Estimated by a model fitted to DFT

{"formula": "Ni(111)/NaTaO3(010) (orthorhombic perovskite type)", "xc": "surrogate r²SCAN+rVV10", "remark": "this method failed a lab check: a work of adhesion's change between two substrates", "work of separation (WoS) [J m⁻²]": 0.8}
{"formula": "Nb2Se3(10-1)/Nb3Se4(10-10) interface", "xc": "surrogate r²SCAN+rVV10", "work of interfacial separation [J m⁻²]": 1.57}
{"formula": "Os(10-10)/CaZn2As2(10-11) interface", "xc": "surrogate r²SCAN+rVV10", "remark": "this method failed a lab check: work of separation", "work of interfacial separation [J m⁻²]": 2.27}
{"formula": "Ag2BaGeS4(001)/CaSe(100) interface", "xc": "surrogate r²SCAN+rVV10", "work of interfacial separation [J m⁻²]": 0.43}